A fitted model's guesses for possibly hypothetical materials (not simulated directly):

When SrCoAsO₆ in #149 is calculated with ML-r2SCAN+U, the lower limit of lattice thermal conductivity is 1.38 W m-1 K-1. We ran ML-r2SCAN on the silver yttrium molybdenum oxide AgYMo₂O₈ in #13 and found that its lower limit of lattice thermal conductivity is 0.93 W m-1 K-1. When Sc₂O₂(O₂) in #38 is calculated with ML-r2SCAN, the lower limit of lattice thermal conductivity is 2.04 W m-1 K-1. When the barium copper gallium fluoride Ba₂Cu₂GaF₁₂ in #2 is calculated with ML-r2SCAN, the lower limit of lattice thermal conductivity is 0.92 W m-1 K-1. We ran ML-r2SCAN on Y₂IrIn intermetallic in #11 (remark: probably metallic, and in good metals electrons carry most of the heat) and found that its lower limit of lattice thermal conductivity is 0.467 W m-1 K-1. When Ta₄NiPt intermetallic in #97 is calculated with ML-r2SCAN (remark: probably metallic, and in good metals electrons carry most of the heat), the lower limit of lattice thermal conductivity is 0.819 W m-1 K-1. When SmYO in Fmm2 is calculated with ML-r2SCAN (remark: probably metallic, and in good metals electrons carry most of the heat), the lower limit of lattice thermal conductivity is 0.603 W m-1 K-1. We ran ML-r2SCAN on HoPtIn intermetallic in #189 (remark: probably metallic, and in good metals electrons carry most of the heat) and found that its lower limit of lattice thermal conductivity is 0.511 W m-1 K-1. When the iridium indium germanide IrInGe in #129 is calculated with ML-r2SCAN (remark: probably metallic, and in good metals electrons carry most of the heat), the lower limit of lattice thermal conductivity is 0.563 W m-1 K-1. We ran ML-r2SCAN on TiNiCuIn intermetallic in #216 (remark: probably metallic, and in good metals electrons carry most of the heat) and found that its lower limit of lattice thermal conductivity is 0.98 W m-1 K-1. When YHf4ZrSc4Ta4 in I4/mmm is calculated with ML-r2SCAN (remark: probably metallic, and in good metals electrons carry most of the heat), the lower limit of lattice thermal conductivity is 0.557 W m-1 K-1. We ran ML-r2SCAN on Zr₃NiRhPdAl₃ in #123 (remark: probably metallic, and in good metals electrons carry most of the heat) and found that its lower limit of lattice thermal conductivity is 1.03 W m-1 K-1. We ran ML-r2SCAN+rVV10 on NiSb2Se6 in C2 and found that its lower limit of lattice thermal conductivity is 0.384 W m-1 K-1. When the magnesium cadmium telluride MgCdTe₂ in #1 is calculated with ML-r2SCAN, the lower limit of lattice thermal conductivity is 0.345 W m-1 K-1. We ran ML-r2SCAN on Zr₃Ir₂PtAl₃ intermetallic in #189 (remark: probably metallic, and in good metals electrons carry most of the heat) and found that its lower limit of lattice thermal conductivity is 0.84 W m-1 K-1. We ran ML-r2SCAN on Y₄ZnRu₂ intermetallic in #166 (remark: probably metallic, and in good metals electrons carry most of the heat) and found that its lower limit of lattice thermal conductivity is 0.579 W m-1 K-1.